Estimates from a network trained on simulations for materials that may not exist (not simulated directly).

When monoclinic Ag4 B1 Bi3 O12 Sn2 [C2/m] is calculated with ML-r2SCAN, the mean electron mass is 0.69 m_e.
When Nb2VO4 [P1] is calculated with ML-r²SCAN+U, the mean electron mass is 3.5 m_e.
We ran ML-r²SCAN+rVV10 on orthorhombic cesium radium phosphide (CsRaP) [Pnma] and found that its mean electron mass is 0.37 m_e.
When monoclinic cesium thallium bismuth antimonide (Cs6Tl3Bi2Sb) [P2_1/m] is calculated with ML-r²SCAN+rVV10, the mean electron mass is 0.69 m_e.
When orthorhombic Mg1 O6 Te2 [Amm2] is calculated with ML-r²SCAN+U, the mean electron mass is 0.84 m_e.
When monoclinic lithium lanthanum tungsten oxide (LiLaW2O8) [C2/c] is calculated with ML-r2SCAN, the mean electron mass is 4.5 m_e.
We ran ML-r²SCAN+rVV10 on orthorhombic Al2 Pb1 S2 Se2 [Cccm] and found that its mean electron mass is 0.60 m_e.
We ran ML-r²SCAN+rVV10 on triclinic Ge17 H11 O1 Sb1 [P-1] and found that its mean electron mass is 0.40 m_e.